| Crystal | Space group | Method | Reflectivity for light of wavelength 450 nm [%] |
|---|---|---|---|
| SrNi2GeZn | #107 | ML-r²SCAN | 44.3 |
| ZnAg2Pd9 | #123 | ML-r²SCAN | 59.8 |